Task: estimate the ML-rev-vdW-DF2 result for triclinic (NO)(SeO2)(LuF4) (P1, No. 1).
Answer: ρ 4.25 g/cm³

Task: estimate the ML-r2SCAN+U shifted to the HSE06 gap result for triclinic Cu2ZnMn4(AsO4)6 (P1, No. 1).
Answer: refractive index at 589 nm 2.07